bilayer MnPS4 was studied in ML-r2SCAN+rVV10 (remark: this method failed a lab check), where its reversible work of separation per unit interface area equals 0.26 J/m². Within ML-r2SCAN+rVV10, bilayer BiTe2 (remark: this method failed a lab check) is found to have a reversible work of separation per unit interface area of 0.35 J/m². bilayer RuS2Br2 was studied in ML-r2SCAN+rVV10 (remark: this method failed a lab check), where its reversible work of separation per unit interface area equals 0.25 J/m². bilayer V3Br8 was studied in ML-r2SCAN+rVV10 (remark: this method failed a lab check), where its reversible work of separation per unit interface area equals 0.22 J/m². bilayer AlGeTe was studied in ML-r2SCAN+rVV10 (remark: this method failed a lab check), where its reversible work of separation per unit interface area equals 0.24 J/m². Within ML-r2SCAN+rVV10, bilayer Na3SeO3(OH) (remark: this method failed a lab check) is found to have a reversible work of separation per unit interface area of 0.31 J/m². bilayer NbOsS4 was studied in ML-r2SCAN+rVV10 (remark: this method failed a lab check), where its reversible work of separation per unit interface area equals 0.37 J/m². Within ML-r2SCAN+rVV10, bilayer As4Te3Se3 (remark: this method failed a lab check) is found to have a reversible work of separation per unit interface area of 0.33 J/m². Within ML-r2SCAN+rVV10, bilayer Mg2Al2Te5 (remark: this method failed a lab check) is found to have a reversible work of separation per unit interface area of 0.23 J/m². bilayer TaFe2Te2 was studied in ML-r2SCAN+rVV10 (remark: this method failed a lab check), where its reversible work of separation per unit interface area equals 0.37 J/m². Within ML-r2SCAN+rVV10, bilayer Bi2S2Se (remark: this method failed a lab check) is found to have a reversible work of separation per unit interface area of 0.28 J/m². bilayer SnCPH3O3 was studied in ML-r2SCAN+rVV10 (remark: this method failed a lab check), where its reversible work of separation per unit interface area equals 0.21 J/m².